Estimates, from a fitted model

Columns: ML-estimated band-gap energy [eV]; ML-estimated room-temperature thermal conductivity [W/(m K)]; ML-estimated formation enthalpy [eV/atom]; ML-estimated atomic volume [Å³]; ML-estimated melting temperature [K]
NaGeAsS4 is 2.5, 1.2, -0.60, 23.9, 737
K0.04Tl0.96SbTe3 is 0.41, 0.43, -0.17, 32.9, 685
BiOBr0.9I0.1 is 2.3, 0.9, -1.16, 21.3, 884
Mn2KSbS6 is 1.6, 1.4, -0.75, 23.7, 987
Nb2Bi2Ba0.05Pb0.95O9 is 3.1, 1.1, -2.10, 13.82, 1377
K2GaCuSe4 is 1.5, 0.9, -0.88, 27.0, 939
La5P2O9Br3 is 4.8, 2.6, -3.22, 17.93, 1718
CaPO3 is 6.6, 3.3, -3.02, 13.34, 1533
hafnium yttrium oxide Hf0.8Y0.2O1.909 (No. 225) is 5.4, 2.0, -3.85, 11.98, 2602
calcium nickel ruthenium oxide Ca2NiRuO6 is 0.41, 2.6, -2.09, 11.13, 1626
Mg15ZnS11.2O4.8 is 4.8, 3.4, -2.06, 15.50, 1789
PrAlTeO2 is 2.6, 4.4, -2.85, 18.32, 1840
potassium platinum manganese chloride K2Pt0.7Mn0.3Cl4 is 2.0, 0.78, -1.67, 27.9, 757
SbRu0.97Ir0.03S is 0.9, 8, -0.47, 18.06, 1571
ytterbium gadolinium tungsten oxide Yb0.3Gd5.7WO12 is 3.9, 1.9, -3.53, 14.05, 2318
Tb3NiAlS7 is 1.7, 1.3, -1.82, 20.2, 1678
Rb2GeB4Te9 is 1.2, 1.3, -0.23, 29.9, 836
AlAs2AuS6 is 1.8, 1.5, -0.39, 22.8, 777
lanthanum yttrium gallium oxide La0.98Y0.02GaO3 is 4.5, 5.4, -3.10, 11.84, 1947
rubidium silver vanadium sulfide RbAg2VS4 is 1.6, 0.53, -0.72, 24.7, 1000
Zn0.62Hg0.38Se is 1.0, 1.1, -0.59, 24.6, 1324
Ga1.4Ag0.6Se2.5 is 1.9, 1.2, -0.63, 24.4, 1174
holmium titanium zinc oxide Ho0.75Ti0.25ZnO3 (No. 161) is 3.5, 2.1, -2.87, 11.85, 1754
Ba3Se3NO8 is 4.2, 1.3, -1.92, 17.45, 1170